Estimates for ideal, clean interfaces

formula  method  remark  work of separation [J/m²]
I-4 Cu2ZnSnSe4(001) on Cmcm AgCuS(010)  ML-r²SCAN+rVV10  -  0.72
F-43m BeSe(100) on P21 HfZrO4(001) [ferroelectric hafnia (100)]  ML-r²SCAN+rVV10  -  2.18
tetragonal MoSi2(110)/hcp Er(0001) stack  ML-r²SCAN+rVV10  -  3.55
tetragonal Ni2B(101)/cubic BaMoO3(100) stack  ML-r²SCAN+rVV10  -  2.33
rhombohedral RbLaS2(0001)/tetragonal La2O2Te(102) stack  ML-r²SCAN+rVV10  -  0.56
Mo(110)/WSi2(001) (molybdenum disilicide structure)  ML-r²SCAN+rVV10  this method has passed no lab check, and failed one on pairs that react  4.69
hexagonal AuSn(0001)/hexagonal K3P(0001) stack  ML-r²SCAN+rVV10  this method failed a lab check: work of separation  1.55
cubic YPd3(100)/tetragonal Ni3P(110) stack  ML-r²SCAN+rVV10  -  2.94